# Approximate values from a learned model

With ML-DFT-r2SCAN, we obtain for Li₆Mn₁₆Al₅As₅ [Pm3̄m] a predicted bandgap energy of 0.00 eV. Calculations on Ag₂BiScS₄ [P1] with ML-DFT-r2SCAN yield a predicted bandgap energy of 1.07 eV.